Values estimated by a neural network (not calculations)

FrIF6 (R-3, no. 148)
functional: ML-r2SCAN shifted to the HSE06 gap
index of refraction for c-polarized light (589 nm): 1.69

Mg2O(OH)2 (P-3m1)
functional: ML-r2SCAN+rVV10 shifted to the HSE06 gap
index of refraction for c-polarized light (589 nm): 1.61